Source of all values: a machine-learned model estimating the named method's output, not calculations or measurements. Some random noise has been added.

For reference, the estimated r2SCAN separation energy per unit area (after relaxation, impurity kept on the side that minimizes the energy) for the Cr(110)-on-TaN(001) (rock salt structure) interface carrying 8.7 atoms/nm² of N (remark: not checked against measurements) is 3.1 J/m2.
Evaluating the relaxed work of adhesion for Ru(0001) on rock salt-type ZrC(110) with 4.8 atoms/nm² of C where the two meet (remark: this method has passed no lab check, and failed one on pairs that react) with estimated r2SCAN+rVV10 gives 3.9 J/m2.
Estimated HSE06 | O at a site normally held by Sb next to the Se-on-Sb substitution in zinc-blende GaSb | complex binding energy (sum of the two neutral formation energies minus that of the neutral pair) | 0.10 eV
Going by estimated HSE06, the interstitial binding energy (relative to the existing neutral cluster and a distant neutral interstitial, positive if bound) for silicon containing one Mo atom in an interstitial position attached to a vacancy decorated with two Ga on adjacent substitutional sites should be 2.0 eV.
Based on estimated r2SCAN+rVV10, the work of adhesion (energy per area to part the interface into relaxed surfaces, leaving the impurity where the energy is lower) for Au(111) on B-ended rhenium diboride-type ReB2(0001) with 9.8e14 atoms/cm² of N trapped beneath the film (remark: this method has passed no lab check, and failed one on pairs that react) is estimated at 0.4 J/m².
Turning to an extra O atom between lattice sites next to the Cl-on-O substitution in hafnon, HfSiO4, the estimated HSE06 pair binding energy (neutral charge states, negative if unbound) amounts to about 2.9 eV.
For reference, the estimated HSE06 defect-pair binding energy for As substituting for Ge and In on the Ge sublattice side by side in germanium (remark: all defects neutral) is about 1.4 eV.
System: Pt3Sn(111) deposited over 0.42 ML of C on Pd-ended delafossite-type PdCoO2(0001) (remark: not checked against measurements); functional: estimated r2SCAN; relaxed work of separation (impurity left on the energetically preferred surface): 3.0 J/m².
Turning to S at a site normally held by Si at the interface between Os and Si(111) (remark: an idealized interface), the estimated r2SCAN segregation energy (best interface site versus semiconductor bulk, negative values favour pile-up) amounts to -2.2 eV.
For Na(110) bonded to bixbyite-type Sc2O3(110) with a sheet density of 1.1e15 N atoms per cm² in between (remark: not checked against measurements), we find the estimated r2SCAN work of adhesion (energy per area to part the interface into relaxed surfaces, leaving the impurity where the energy is lower) to be 1.06 J/m².
In the estimated HSE06 description of the Ta_i defect next to the Ag_i defect in ZnTe (remark: all defects neutral), the defect-defect binding energy is about 0.3 eV.
We report the estimated r2SCAN relaxed separation energy per unit area for In(101) bonded to HfN(001) (rock salt structure) with Mn at 0.42 monolayer coverage in between (remark: not checked against measurements) as 1.88 J/m2.
For zinc-blende CdTe with one Cl atom in place of a host Te atom sitting right next to a single H atom replacing Te, the binding energy (energy released when two neutral defects form a neutral pair) expected from estimated HSE06 is 0.6 eV.
In the estimated HSE06 description of the Zr monovacancy and an interstitial Zn atom side by side in Hf0.5Zr0.5O2 in hafnia's polar orthorhombic form, with Hf and Zr in alternate (001) planes, the neutral-pair binding energy (positive when the pair is more stable than its separate neutral parts) is about 9.12 eV.
